Properties predicted by machine learning for known or invented materials

[ML-r²SCAN+rVV10] P4/mbm YB4 (100) on a Fm-3m LaS (100) substrate: shortest distance across = 2.44 Å
[ML-r²SCAN+rVV10] I4/mmm Pa(101) on Amm2 BaTiO3(100): shortest distance across = 2.31 Å
[ML-r²SCAN+rVV10] Pm-3m HoHg (110) on a Pnma PbCl2 (100) substrate: shortest distance across = 2.59 Å
[ML-r²SCAN+rVV10] P6/mmm HfB2(0001) on I-42d CuGaS2(101): shortest distance across = 2.43 Å
[ML-r²SCAN+rVV10] Im-3 IrP3 (110) on a Pnnm In4Te3 (100) substrate: shortest distance across = 2.54 Å
[ML-r²SCAN+rVV10] Pm-3m Ba3SnO (110) on a Pm-3m Ca3SnO (110) substrate: shortest distance across = 2.76 Å
[ML-r²SCAN+rVV10] F-43m CdS (110) on a P-3m1 CaCd2Sb2 (10-11) substrate: shortest distance across = 2.57 Å
[ML-r²SCAN+rVV10] Cmce CoGe2 (111) on a Pm-3m RuAl (110) substrate: shortest distance across = 2.37 Å
[ML-r²SCAN+rVV10] P63/mmc InGaO3 (0001) on a R-3m RbErO2 (10-14) substrate: shortest distance across = 1.82 Å
[ML-r²SCAN+rVV10] P-3m1 PdTe2 (0001) on an Ibam Ba2ZnBi2 (010) substrate: shortest distance across = 3.25 Å
[ML-r²SCAN+rVV10] P6/mmm NbAu2 (10-11) on an Ia-3 In2O3 (110) substrate: shortest distance across = 1.88 Å
[ML-r²SCAN+rVV10] P63/mmc Zn (0001) on a Pm-3m BaSnO3 (100) substrate: shortest distance across = 2.06 Å
[ML-r²SCAN+rVV10] I41md NbP (001) on an I4/mcm RbN3 (101) substrate: shortest distance across = 2.10 Å
[ML-r²SCAN+rVV10] I41/amd YPO4 (100) on a Fdd2 TiP2S6 (110) substrate: shortest distance across = 2.05 Å
[ML-r²SCAN+rVV10] Pmc21 AlInN2 (010) [wurtzite (10-10)] on an Ibam Ba2ZnBi2 (010) substrate: shortest distance across = 2.59 Å
[ML-r²SCAN+rVV10] R-3 TiNb3O6 (11-20) on a P-3m1 La2O3 (0001) substrate: shortest distance across = 1.86 Å
[ML-r²SCAN+rVV10] Pnma LaLuO3 (100) on a P63/mmc K3As (0001) substrate: shortest distance across = 2.53 Å
[ML-r²SCAN+rVV10] I-42m Cu2CdGeTe4 (001) on a Fm-3m TiN (100) substrate: shortest distance across = 2.01 Å
[ML-r²SCAN+rVV10] Fm-3m Au(100) on Fm-3m Ir(111): shortest distance across = 2.69 Å
[ML-r²SCAN+rVV10] P-3m1 Mg3Nb6O11 (11-20) on a Fm-3m Rb2S (111) substrate: shortest distance across = 2.42 Å
[ML-r²SCAN+rVV10] P63/mmc Ta2AlC (0001) on a Fdd2 Au2O3 (010) substrate: shortest distance across = 1.92 Å
[ML-r²SCAN+rVV10] Fm-3m NaF (100) on a Fm-3m LuN (100) substrate: shortest distance across = 2.38 Å
[ML-r²SCAN+rVV10] Pnma TiSi (001) on a P-3m1 Sb2Te (0001) substrate: shortest distance across = 2.64 Å
[ML-r²SCAN+rVV10] Fm-3m CsF (100) on a C2/m In2Si2O7 (110) substrate: shortest distance across = 2.10 Å
[ML-r²SCAN+rVV10] I41/amd Mo2N (100) on a C2/m ZnV2O6 (201) substrate: shortest distance across = 1.99 Å
[ML-r²SCAN+rVV10] Fm-3m GeTe(111) on I41/amd YPO4(100): shortest distance across = 2.30 Å
[ML-r²SCAN+rVV10] C2/c BiVO4 (11-1) on an I-42d CuGaS2 (101) substrate, coincidence cell 2: shortest distance across = 1.90 Å
[ML-r²SCAN+rVV10] 4H SiC (10-10) on a Pmmn RuB2 (001) substrate, coincidence cell 4: shortest distance across = 1.90 Å
[ML-r²SCAN+rVV10] P3121 Se (10-10) on a F-43m CdTe (110) substrate: shortest distance across = 3.06 Å
[ML-r²SCAN+rVV10] Im-3m W (110) on a Fm-3m ThO2 (111) substrate: shortest distance across = 2.08 Å
[ML-r²SCAN+rVV10] C2/m NbSb2 (10-1) on a Fm-3m Pb (111) substrate: shortest distance across = 3.02 Å
[ML-r²SCAN+rVV10] Fm-3m Pb (111) on a Pm-3m NbRh3 (100) substrate: shortest distance across = 2.75 Å